{"formula": "Li7PSe2", "sg": "C2/m", "case": "neutral Se vacancy, Se-rich", "xc": "ML-r2SCAN meta-GGA", "E_f [eV]": 4.96}
{"formula": "Y4Ce3O12", "sg": "P-1, triclinic", "case": "Y vacancy diffusion, ion charge: 3, path: the easiest", "xc": "ML-HSE06 on a learned potential's paths", "migration barrier E_m [eV]": 2.62}
{"formula": "Zn8TeSe7", "sg": "F-43m", "case": "Zn migration by the interstitial mechanism, charge: 2, path: the easiest", "xc": "ML-r²SCAN on a learned potential's paths", "migration barrier E_m [eV]": 0.55}
{"formula": "amorphous Ge24Si15Te61", "xc": "ML-r²SCAN with HSE06's shift", "remark": "a learned potential made the glass; this method failed a lab check", "predicted Tauc gap [eV]": 0.69}
{"formula": "tetragonal ZrSiS(001) deposited on tetragonal InGaP2(001) [zincblende (100)]", "xc": "ML-r²SCAN+rVV10 with HSE06 band edges", "remark": "this method failed a lab check", "electron injection barrier [eV]": 1.70}
{"formula": "Sn4Al5", "sg": "P6_3/mmc, hexagonal", "xc": "ML-r2SCAN meta-GGA", "shear modulus G [GPa]": 18.9}
{"formula": "CaAgScTe3", "sg": "P2_1/m, monoclinic", "xc": "ML-r²SCAN+rVV10", "m_e* [m_e]": 0.49}
{"formula": "Zr3Co4Pt9O24", "sg": "P-1, triclinic", "xc": "ML-r²SCAN, quasi-harmonic to first order", "r2SCAN-calculated average linear thermal expansivity at room temperature [ppm/K]": 5.5}
{"formula": "Ca5Ge3 on ZnS(110)", "xc": "ML-r2SCAN meta-GGA", "interface energy [J m-2]": -1.32}
{"formula": "Y2Co2O5", "sg": "P4_2/m, tetragonal", "case": "T/K = 300", "xc": "ML-r2SCAN meta-GGA", "isotopically pure lattice thermal conductivity [W m⁻¹ K⁻¹]": 6.5}
{"formula": "CuAs8Zn3Se12", "sg": "P1, triclinic", "xc": "ML-r²SCAN+rVV10", "B_0 [GPa]": 27.9}
{"formula": "C", "sg": "P6_3/mmc, hexagonal", "case": "dilute substitutional N", "xc": "ML-r²SCAN+rVV10", "E_sol relative to the pure solute element [eV]": 1.02}
{"formula": "K2NaAlH2F4", "sg": "I4/mmm, tetragonal", "xc": "ML-r²SCAN+rVV10", "m_e* [m_e]": 0.93}
{"formula": "CdGa4Sb4S", "sg": "R3m, rhombohedral", "xc": "ML-HSE06 with spin-orbit coupling where it matters, averaged at 300 K, over all directions", "direction-averaged hole mass from HSE06 [m_e]": 0.255}
{"formula": "RhVSe", "sg": "P213", "xc": "ML-r²SCAN+rVV10", "B_0 [GPa]": 172}
{"formula": "Sr3Sb6AsP2", "sg": "Pmm2, orthorhombic", "xc": "ML-r²SCAN+rVV10", "plasma frequency [eV]": 4.24}
{"formula": "RbCdCl3", "sg": "Pm-3m", "xc": "ML-r²SCAN+rVV10", "m_e* [m_e]": 0.31}
{"formula": "amorphous Sb59Ga21In20 oxide", "xc": "ML-r²SCAN+rVV10", "remark": "a learned potential made the glass", "formation energy E_f [eV/atom]": -1.67}
{"formula": "Hf2TiN4", "sg": "Imma", "xc": "ML-r2SCAN meta-GGA", "formation enthalpy [eV/atom]": -1.77}
{"formula": "amorphous Fe70Si18P12 (at.%)", "xc": "ML-r2SCAN meta-GGA", "remark": "a learned potential made the glass", "material density [g cm⁻³]": 6.77}
{"formula": "Ga3Cu", "sg": "Pm-3m, cubic", "case": "neutral vacant Ga site, in the gallium-rich limit", "xc": "ML-r2SCAN meta-GGA", "E_f [eV]": -0.29}
{"formula": "SrLaInO4", "sg": "Imma, orthorhombic", "xc": "ML-r²SCAN, quasi-harmonic to first order", "r2SCAN-calculated average linear thermal expansivity at room temperature [ppm/K]": 6.2}
{"formula": "Pm-3m NbO(100) on I4/mmm Ca4As2O(001)", "xc": "ML-r²SCAN+rVV10", "remark": "this method failed a lab check", "work of separation [J m-2]": 1.44}
{"formula": "MgIn4O7", "sg": "C2/c, monoclinic", "case": "(31-1) facet, from the bulk band edges", "xc": "ML-HSE06 hybrid DFT", "ionization potential [eV]": 7.58}
{"formula": "NdIn7O12", "sg": "Cmce", "case": "at 300 K", "xc": "ML-r2SCAN meta-GGA", "isotopically pure lattice thermal conductivity [W m⁻¹ K⁻¹]": 5.1}
{"formula": "CuNiAl2Te4", "sg": "P-1, triclinic", "xc": "ML-r²SCAN+rVV10", "formation enthalpy [eV/atom]": -0.34}
{"formula": "bismite-structured Bi2O3(010) covered by Mo(110)", "xc": "ML-r²SCAN+rVV10", "remark": "this method failed a lab check", "work of separation [J m-2]": 1.88}
{"formula": "amorphous Si0.87La0.07Ba0.06O0.44N0.98", "xc": "ML-r2SCAN meta-GGA", "remark": "a learned potential made the glass", "static relative permittivity": 9.5}
{"formula": "Ba4Ca2TeSe2N2", "sg": "Pmn2_1, orthorhombic", "case": "(010) facet, from the bulk band edges", "xc": "ML-HSE06 hybrid DFT", "ionization potential [eV]": 3.49}
{"formula": "BaZnAs2", "sg": "I4/mmm, tetragonal", "xc": "ML-r²SCAN+rVV10", "predicted band gap E_g [eV]": 0.00}
{"formula": "amorphous Al14Se43Te43", "xc": "ML-r²SCAN+rVV10", "remark": "a learned potential made the glass", "E [GPa]": 19.8}
{"formula": "Tl2SiTe3", "sg": "P2_1/c, monoclinic", "case": "Tl-site Pb", "xc": "ML-r²SCAN+rVV10 with HSE06 band edges", "remark": "further charges may be stable", "acceptor ionization energy (0/-1) [eV]": 1.12}